# Output of a DFT surrogate for real and hypothetical materials (not calculations)

Calculations on CaSn3P3Cl3O14 (Pca21) with ML-DFT (r2SCAN) yield a predicted least direct gap with spin-orbit coupling of 3.28 eV.
Calculations on triclinic Tl₃Sr₃Se₂Br₅O₉ (P1̄, No. 2) with ML-r2SCAN+rVV10 yield a predicted least direct gap with spin-orbit coupling of 3.17 eV.